Machine-learning estimates, not calculations

compound & functional & remark & result \\
\hline
CoAl(110)/NiGe(111) interface & ML-estimated r²SCAN+rVV10 & this method has passed no lab check, and failed one on pairs that react & reversible work per unit area to separate the interface into two free surfaces 3.02 J m⁻² \\
Y$_5$Ge$_3$(0001)/ZnTe(111)B junction & ML-estimated r²SCAN+rVV10 & this method failed a lab check: work of separation & work per unit area to separate the interface into two free surfaces 1.62 J m⁻² \\
TiAl(001)/MoN(11$\bar{2}$0) junction & ML-estimated r²SCAN+rVV10 & - & work per unit area to separate the interface into two free surfaces 5.06 J m⁻² \\
V$_2$GaC(0001)/Hf$_2$Te(001) junction & ML-estimated r²SCAN+rVV10 & - & work per unit area to separate the interface into two free surfaces 2.71 J m⁻² \\
Fm-3m Ni(100) on Fm-3m Ba2MgWO6(100) & ML-estimated r²SCAN+rVV10 & this method failed a lab check: work of separation & work per unit area to separate the interface into two free surfaces 1.91 J m⁻² \\
Cd(0001)/Sr$_3$BiN(110) junction & ML-estimated r²SCAN+rVV10 & this method failed a lab check: work of separation & work per unit area to separate the interface into two free surfaces 1.06 J m⁻² \\
TiW(110) [bcc (110)]/LiTl(100) junction & ML-estimated r²SCAN+rVV10 & - & work per unit area to separate the interface into two free surfaces 2.24 J m⁻² \\
PtSe$_2$(0001)/Ta$_2$B(211) junction & ML-estimated r²SCAN+rVV10 & - & work per unit area to separate the interface into two free surfaces 1.93 J m⁻² \\
trigonal Si$_3$N$_4$(10$\bar{1}$0)/ZrOS(100) junction & ML-estimated r²SCAN+rVV10 & - & work per unit area to separate the interface into two free surfaces 2.39 J m⁻² \\
Pd$_3$Sn(111)/La$_2$Pd$_2$O$_5$(100) junction & ML-estimated r²SCAN+rVV10 & this method failed a lab check: work of separation & work per unit area to separate the interface into two free surfaces 1.06 J m⁻² \\
Fm-3m Co2FeSi(111) on Fd-3m Si(111) & ML-estimated r²SCAN+rVV10 & this method failed a lab check: work of separation & work per unit area to separate the interface into two free surfaces 4.49 J m⁻² \\
DyH$_2$(110)/TiAl(110) junction & ML-estimated r²SCAN+rVV10 & - & work per unit area to separate the interface into two free surfaces 1.71 J m⁻² \\
Pm-3m TbMg(110) on Fd-3m LaNi2(100) & ML-estimated r²SCAN+rVV10 & - & work per unit area to separate the interface into two free surfaces 2.25 J m⁻² \\
TaN(11$\bar{2}$0) (P$\bar{6}$m2)/CuGaTe$_2$(103) junction & ML-estimated r²SCAN+rVV10 & this method failed a lab check: work of separation & work per unit area to separate the interface into two free surfaces 1.9 J m⁻² \\
P-421c Pd4S(001) on R-3c IrF3(10-14) & ML-estimated r²SCAN+rVV10 & this method failed a lab check: work of separation & work per unit area to separate the interface into two free surfaces 2.25 J m⁻² \\
Cmcm ZrSi2(001) on C2/m Hf2Te(001) & ML-estimated r²SCAN+rVV10 & - & work per unit area to separate the interface into two free surfaces 1.92 J m⁻² \\
Co$_2$FeAl(110)/AuZn(100) junction & ML-estimated r²SCAN+rVV10 & - & work per unit area to separate the interface into two free surfaces 3.05 J m⁻² \\
Ti(0001)/BaSO$_4$(100) interface & ML-estimated r²SCAN+rVV10 & this method failed a lab check: a work of adhesion's change between two substrates & reversible work per unit area to separate the interface into two free surfaces 1.15 J m⁻² \\
Cmcm Pd3Te2(010) on R-3m Bi2Te3(0001) & ML-estimated r²SCAN+rVV10 & this method failed a lab check: work of separation & work per unit area to separate the interface into two free surfaces 0.76 J m⁻² \\
Ti$_4$O$_5$(001)/Pt$_2$Ge(10$\bar{1}$1) junction & ML-estimated r²SCAN+rVV10 & - & work per unit area to separate the interface into two free surfaces 2.55 J m⁻² \\
P63/mmc Be(0001) on R-3m CaCN2(01-12) & ML-estimated r²SCAN+rVV10 & this method failed a lab check: work of separation & work per unit area to separate the interface into two free surfaces 0.72 J m⁻² \\
ErMg(111)/Ti$_3$AlC$_2$(0001) junction & ML-estimated r²SCAN+rVV10 & - & work per unit area to separate the interface into two free surfaces 3.34 J m⁻² \\
MnIr(112)/AlN(11$\bar{2}$0) junction & ML-estimated r²SCAN+rVV10 & this method failed a lab check: work of separation & work per unit area to separate the interface into two free surfaces 2.34 J m⁻² \\
MgPd(110)/NbPd$_3$(101) junction & ML-estimated r²SCAN+rVV10 & - & work per unit area to separate the interface into two free surfaces 3.44 J m⁻² \\